A machine-learned model estimated all of the following values to approximate the stated functional; they are not calculations or measurements. Some random noise has been added.

For reference, the ML-hybrid DFT (HSE06) binding energy (positive if they attract) (between neutral defects) for a pair made of substitutional As on the Zn site and the Fe interstitial in zinc telluride (ZnTe) is 1.9 eV.
The ML-DFT (r2SCAN) value of the bulk-to-interface transfer energy (dopant energy at the best interface site minus that in the semiconductor) for an interstitial Sc atom where Ag meets Si (110) (remark: an idealized interface) is -2.2 eV.
If ML-DFT (r2SCAN) is used for the S_Si substitutional defect at the buried interface of Ta5Si3-covered Si (111) (remark: an idealized interface), the resulting bulk-to-interface transfer energy (dopant energy at the best interface site minus that in the semiconductor) is -2.33 eV.
Based on ML-hybrid DFT (HSE06), the neutral-interstitial binding energy for the Au_i defect added to a cluster of four Be substituted next to a vacancy in diamond-cubic Ge (Fd-3m) is estimated at 4.6 eV.
